Neither calculated nor measured, every value below is a machine-learned model's estimate of what the named method would find. Some random noise has been added.

Within ML-estimated HSE06, the neutral-pair binding energy (positive when the pair is more stable than its separate neutral parts) for interstitial Ni and substitutional Ta in adjacent positions in the silicon lattice comes to 2.17 eV.
The short answer is that the ML-estimated HSE06 pairing energy (isolated neutral defects minus neutral pair, positive if bound) for a complex of the Mo_i defect and one As atom in place of a host O atom at nearest-neighbour separation in Y2O3 (Ia-3) is 3.9 eV.
For reference, the ML-estimated HSE06 binding energy (neutral pair relative to its separate neutral parts, positive if bound) for S at a site normally held by Si and one Ta atom in place of a host Si atom side by side in SiGe, ordered as zinc blende (the real alloy is random) is 0.9 eV.
For reference, the ML-estimated r2SCAN solute segregation energy (energy with the dopant at its preferred interface site less that with it in the semiconductor) for the Zn-on-Si substitution in the interfacial region of Nb6C5 (relaxed from COD 1536531)/Si(111) (remark: an idealized interface) is about -2.31 eV.
Within ML-estimated HSE06, the trapping energy (energy released when the neutral cluster binds one more neutral interstitial) for the Fe_i defect held at the vacancy-centred SiV cluster in Ge comes to about 4.2 eV.
With the ML-estimated r2SCAN functional, the segregation energy (negative when the best interface site is more stable than a site inside the semiconductor) for Be at a site normally held by Si at the boundary between Si(001) and a film of Cu3Se2 (remark: an idealized interface) works out to -1.56 eV.
In this work, the relaxed adhesion energy (work per area to split the interface, minimized over which surface keeps the impurity) for Au(001)/scheelite-type CaMoO4(001) with 1.2e15 atoms/cm² of F between film and substrate (remark: this method failed a lab check: a work of adhesion's change between two substrates) at the ML-estimated r2SCAN+rVV10 level is 0.80 J/m2.
For F at an interstitial site at the interface between Zr2Ag (relaxed from COD 1509570) and Si(001) (remark: an idealized interface), the solute segregation energy (energy with the dopant at its preferred interface site less that with it in the semiconductor) at the ML-estimated r2SCAN level of theory is -2.3 eV.
For a layer of RuAl(110) on a substrate of rhombohedral oxyfluoride-type YOF(0001) with Cl at 8.1 atoms per nm² sandwiched between them (remark: this method failed a lab check: a work of adhesion's change between two substrates), the ML-estimated r2SCAN+rVV10 relaxed work of separation is 0.26 J/m2.
For the F_P substitutional defect in the first coordination shell of one Zr atom in place of a host In atom in zinc-blende InP, ML-estimated HSE06 gives the neutral-state binding energy as about 0.5 eV.
The value we adopt for the ML-estimated r2SCAN interface segregation energy of an extra Mn atom between lattice sites at the boundary between Ge(111) and a film of Pt2Ge (remark: an idealized interface) is -2.4 eV.
